Crystal; Space group; Theory; Result
HfNbNi2; Pm, No. 6; ML-r2SCAN; shear modulus 50 GPa
a-Ga0.64Sr0.31Ta0.05O1.14N0.17; -; an ML model of a learned potential; density 4.56 g/cm³